Calculated results with some random noise added

formula	symmetry	system	theory	remark	result
monoclinic HfO2	-	Ag atom at an interstitial site in the +1 charge state	approximate HSE06	-	migration enthalpy (in all three dimensions) 3.2 eV
Al2O3	C2/m	Pd interstitial in charge state +2, θ-phase	approximate r2SCAN	-	long-range migration barrier (along [0 1 0]) 1.46 eV
fluorite CaF2	-	H interstitial in charge state +1	approximate r2SCAN	-	migration enthalpy (in all three dimensions) 0.24 eV
AlN	-	Ge_Al–V_Al complex in charge state -2, wurtzite	approximate r2SCAN	-	migration barrier (within the (0 0 1) plane) 2.51 eV
cubic BN	-	Br_i carrying total charge -1	approximate r2SCAN	-	energy barrier for diffusion (excluding formation) (in all three dimensions) 4.61 eV
YOF	R-3m	interstitial H diffusion, rhombohedral, charge -1	approximate r2SCAN	-	migration barrier (in all three dimensions) 0.92 eV
Ge1 O2	#136	vanadium hopping between interstitial positions, rutile, q = +2, unpaired electrons: 3	approximate DFT-r2SCAN	-	migration energy (Em) parallel to [0 0 1] 1.48 eV
wurtzite BeO	-	He interstitial carrying total charge 0	approximate r2SCAN	-	diffusion barrier (along [0 0 1]) 1.92 eV
SrTiO3	I4/mcm	He migration by the interstitial mechanism, tetragonal, charge 0	approximate HSE06	-	long-range migration barrier (in all three dimensions) 0.55 eV
GaP	F-43m	interstitial Ar atom, q = 0, zinc-blende	approximate r2SCAN	-	migration barrier (in all three dimensions) 1.11 eV
CdTe	-	S_i [0], zinc-blende	approximate r2SCAN	The final single points moved r2SCAN's barrier by +0.14 eV, so it depends on the k-points, or on which electronic state a run finds	migration enthalpy (in all three dimensions) 0.72 eV
ZrSiO4	-	interstitially diffusing Cu carrying total charge +2, zircon-type, unpaired electrons: 1	approximate HSE06	-	long-range migration barrier (along [0 0 1]) 0.26 eV